RhIrB (I4mm) was studied in ML-r2SCAN meta-GGA, where its visible light transmittance of a 10 nm film equals 22.6 %.
Within ML-r2SCAN meta-GGA, RhIrGaSn (F4̄3m) is found to have a visible light transmittance of a 10 nm film of 30.2 %.